Surrogate-model predictions for materials that may not exist (not simulated directly):

Calculations on Fr2K4Zn2O5 (C2/m) with ML-r²SCAN yield a hole effective mass along c of 9.3 mₑ.
With ML-r²SCAN+U, we obtain for SrTiO2 (P212121) a hole effective mass along c of 2.17 mₑ.
Calculations on LuGaTeO6 (P-31c) with ML-r²SCAN yield a hole effective mass along c of 3.5 mₑ.
Calculations on MgWTeO6 (P312) with ML-r²SCAN+U yield a hole effective mass along c of 1.00 mₑ.
Calculations on DyBiTe3 (R3m) with ML-r²SCAN+rVV10 yield a hole effective mass along c of 0.65 mₑ.
With ML-r²SCAN+rVV10, we obtain for Be(NH3)4Br2 (Pna21) a hole effective mass along c of 4.2 mₑ.
With ML-r²SCAN, we obtain for Rb2SbAsS6 (P63/mmc) a hole effective mass along c of 4.5 mₑ.
With ML-r²SCAN, we obtain for Lu3Mg3InGa2S12 (Imma) a hole effective mass along c of 2.36 mₑ.